Learned estimates of DFT results for real and hypothetical materials (not calculations).

BaCaPdO3 (C2/m) by ML-r²SCAN → effective hole mass along the crystallographic c axis 8 m_0
rhombohedral AlF$_6$K$_2$Li (R-3m, no. 166) by ML-r²SCAN → effective hole mass along the crystallographic c axis 10 m_0
tetragonal Au$_2$PbS$_2$ (I4$_1$/amd, no. 141) by ML-r2SCAN+rVV10 → effective hole mass along the crystallographic c axis 0.6 m_0
rhombohedral Ba$_3$CeS$_6$Sc (R-3c, no. 167) by ML-r2SCAN+rVV10 → effective hole mass along the crystallographic c axis 14 m_0
hexagonal H$_{35}$C$_{27}$BrO$_7$ (P6$_3$mc, no. 186) by ML-r2SCAN+rVV10 → effective hole mass along the crystallographic c axis 16 m_0
orthorhombic AsLiO$_6$W (Ima2, no. 46) by ML-r²SCAN → effective hole mass along the crystallographic c axis 3 m_0
Sn2HgF6 (Immm) by ML-r²SCAN → effective hole mass along the crystallographic c axis 2.8 m_0
monoclinic F$_4$H$_8$P$_2$Zn (P2$_1$/c, no. 14) by ML-r2SCAN+rVV10 → effective hole mass along the crystallographic c axis 2.1 m_0